Estimates, from a fitted model

For each compound: ML-estimated mean atomic volume [Å³ per atom]; ML-estimated formation energy [eV per atom]; ML-estimated Debye temperature [kelvins]
SrCaF$_4$ | 14.88, -4.24, 420
Sr4LiClO4 | 17.59, -2.91, 367
P$_3$Ir$_7$Sn$_4$ | 16.26, -0.37, 245
K3Mn4BiP3 | 23.9, -0.54, 245
NaMnH$_2$CWO$_6$ | 11.95, -1.71, 329
Ba$_2$Ta$_2$O$_7$ | 14.54, -3.31, 354
In4SbN4Cl9 (P-1) | 24.4, -0.69, 178
BaPt(AsO$_4$)$_2$ | 14.54, -1.66, 298
Si6ClON2W4 | 13.91, -0.61, 437
Mo4Na2O13 | 13.57, -2.02, 330
Ba$_3$SmAlS$_6$ | 26.5, -2.22, 252
AuP2H2CO8 | 12.63, -1.60, 249
SiH$_{12}$Ge$_4$O$_3$ | 12.79, -0.41, 259
CGa2Rh2Sc | 13.95, -0.67, 352
ErNi₄Eu | 15.55, -0.39, 258
Sr$_2$CdN$_2$ | 20.2, -0.55, 311
BaCaGeO4 | 15.17, -2.89, 395
Dy$_4$Y$_2$S$_5$O$_{16}$ | 13.69, -2.81, 378
H$_3$Se$_2$BrO$_3$F$_4$ | 14.35, -1.11, 188
LaAl$_2$GeFe$_2$ | 17.30, -0.48, 381
SeH$_7$WTe$_3$O$_2$Cl$_6$ | 19.52, -0.68, 164
K$_2$Zn$_{2.9}$Cd$_{0.1}$SiAs$_4$ | 23.6, -0.46, 253
K$_2$CaS$_2$O$_8$ | 14.26, -2.30, 382
CoAs$_4$H$_{24}$C$_6$N$_2$S$_{16}$ | 14.49, -0.15, 225